Source of all values: a machine-learned model estimating the named method's output, not calculations or measurements. Some random noise has been added.

If you need the pair binding energy for the Co-on-Ga substitution and interstitial Al on neighbouring sites in GaAs (remark: all defects neutral), ML-HSE06 gives about 1.9 eV.
This section concerns the nearest-neighbour pair of Ti at a site normally held by Si and the H-on-O substitution in HfSiO4 (I41/amd), whose pair binding energy (energy of the isolated neutral defects minus that of the neutral pair) in ML-HSE06 is -0.2 eV.
With the ML-HSE06 functional, the binding energy for C at an interstitial site and Pt substituting for Sn in adjacent positions in the SnO2 (P42/mnm) lattice (remark: all defects neutral) works out to 1.6 eV.
Result for the nearest-neighbour configuration of the Sc interstitial and an interstitial Nb atom in In0.5Ga0.5As, with In and Ga in alternate (001) planes (the real alloy is mostly random), ML-HSE06 level, neutral-pair binding energy: 0.9 eV.
Applied to a defect pair in zircon, ZrSiO4 with substitutional W on the Zr site next to an interstitial Mn atom (remark: all defects neutral), ML-HSE06 gives the binding energy as about 5.07 eV.
Method: ML-HSE06; property: defect binding energy (pair and separate parts all uncharged, positive means bound); structure: Zr at a site normally held by Si adjacent to the Mo-on-Si substitution in hafnon, HfSiO4; value: 0.6 eV.
